Machine-learning estimates, not calculations

RhSi(110)/CoPt(100) junction; surrogate r2SCAN+rVV10; work of separation 4.2 J/m²
Rh(100)/PtGeSe(010) junction; surrogate r2SCAN+rVV10 (remark: this method failed a lab check: work of separation); work of separation 2.6 J/m²
P4/mmm MnIr(112) on Cmcm V2B3(010); surrogate r2SCAN+rVV10; work of separation 4.8 J/m²
CoGe₂(111)/Si(100) junction; surrogate r2SCAN+rVV10 (remark: this method failed a lab check: work of separation); work of separation 2.1 J/m²
Gd₃GaO₆(110)/Ag₃PSe₄(110) junction; surrogate r2SCAN+rVV10; work of separation 0.7 J/m²
Zr₅Si₃(0001)/ThNi₂(0001) junction; surrogate r2SCAN+rVV10; work of separation 4.3 J/m²
Cu₃TaSe₄(110)/cubic ZnS(110) junction; surrogate r2SCAN+rVV10; work of separation 0.8 J/m²
ScGe(010)/TiW(111) [bcc (111)] junction; surrogate r2SCAN+rVV10; work of separation 3.2 J/m²
TaN(112̄0) [P6̄m2]/Ta(110) junction; surrogate r2SCAN+rVV10; work of separation 4.4 J/m²
P42/mnm MgF2(100) on Fm-3m BaSe(100); surrogate r2SCAN+rVV10; work of separation 0.6 J/m²
BaTe₂(112)/Ge(110) junction; surrogate r2SCAN+rVV10; work of separation 1 J/m²
Pt(111)–Mo-terminated Mo₃Si(110) (A15 structure) interface; surrogate r2SCAN+rVV10 (remark: this method has passed no lab check, and failed one on pairs that react); work of separation 5 J/m²
Y₃Ge₅(011)/SrSnO₃(010) junction; surrogate r2SCAN+rVV10 (remark: this method failed a lab check: work of separation); work of separation 2.3 J/m²
Pm-3m HoRh(100) on P213 PtAl(110); surrogate r2SCAN+rVV10; work of separation 4.2 J/m²
Rh(100)/Nd₂O₂S(0001) junction; surrogate r2SCAN+rVV10 (remark: this method failed a lab check: work of separation); work of separation 1.8 J/m²
Ba₂ZnN₂(101)/HfSiO₄(100) junction; surrogate r2SCAN+rVV10; work of separation 0.5 J/m²
CaTiO₃(100)/Ga₂Se₃(010) junction; surrogate r2SCAN+rVV10; work of separation 1 J/m²
AlB2-type YSi₂(101̄1)/YB₄(100) junction; surrogate r2SCAN+rVV10; work of separation 2.2 J/m²
Nb₃Si₂(110)/Ag₂SiO₃(001) junction; surrogate r2SCAN+rVV10 (remark: this method failed a lab check: work of separation); work of separation 3.3 J/m²
K₂O(110)/ZnTe(110) junction; surrogate r2SCAN+rVV10; work of separation 1.1 J/m²
Ti(0001)/LaSn₃(111) junction; surrogate r2SCAN+rVV10; work of separation 2.8 J/m²
Os(0001) on YB2(10−11) (aluminium diboride structure); surrogate r2SCAN+rVV10 (remark: this method has passed no lab check, and failed one on pairs that react); work of separation 4.1 J/m²
Cu₂ZnSnS₄(001)/In₂S₃(001) junction; surrogate r2SCAN+rVV10; work of separation 0.9 J/m²
Pm-3m Ca3SnO(110) on Fm-3m KBr(110); surrogate r2SCAN+rVV10; work of separation 0.7 J/m²
Os(0001) on LaScO3(001) (orthorhombic perovskite structure); surrogate r2SCAN+rVV10 (remark: this method failed a lab check: a work of adhesion's change between two substrates); work of separation 1.6 J/m²
Sr(001) on NaCl(001) (rock salt structure); surrogate r2SCAN+rVV10 (remark: this method failed a lab check: a work of adhesion's change between two substrates); work of separation 0.2 J/m²
Fe₃Al(100)/cubic CdS(100) junction; surrogate r2SCAN+rVV10 (remark: this method failed a lab check: work of separation); work of separation 2.3 J/m²
Co₂AlSi₂(112̄0)/Mo₂C(010) junction; surrogate r2SCAN+rVV10; work of separation 3.8 J/m²
CrN(100)/LaSeF(101̄0) junction; surrogate r2SCAN+rVV10; work of separation 1 J/m²
Cu₃Au(111)/Re(0001) junction; surrogate r2SCAN+rVV10; work of separation 4.2 J/m²
WSi₂(110)/TbMg(110) junction; surrogate r2SCAN+rVV10; work of separation 3 J/m²
BeSe(110)/Ca₂Ge(011) junction; surrogate r2SCAN+rVV10; work of separation 0.9 J/m²